FeZrO3 (space group R-3c), (10-14) surface, from the bulk band edges / ML-r2SCAN+U / ionization potential (IP): 5.21 eV
a-(La0.7Y0.3)2O3 / ML-r²SCAN (remark: a learned potential made the glass) / ε(0): 23.9
MnAl12InNiPt (space group No. 129) / ML-r²SCAN (remark: without LO-TO splitting) / highest optical phonon frequency at Γ: 398 cm^-1
DyPdCuSi2 (space group I-4m2) / ML-r²SCAN / ρ(300 K): 10.7 μΩ-cm
TmTi2B2 (space group No. 139), (001) slab / ML-r²SCAN / surface energy γ: 1.76 J/m²
bilayer Ti2PO2 / ML-r2SCAN+rVV10 (remark: this method failed a lab check) / energy per unit area required to separate the layers: 0.389 J/m²
Al0.3125Ga0.6875As0.5625P0.4375–GaAs1−xPx (x = 0.1875) heterointerface grown on GaAs(110) / ML-HSE06 with spin–orbit coupling (remark: this method failed a lab check) / CBO (GaAs0.8125P0.1875 relative to Al0.3125Ga0.6875As0.5625P0.4375): -0.24 eV
CrFe4SiB2 (space group No. 140), (110) slab / ML-r²SCAN / electron work function: 4.76 eV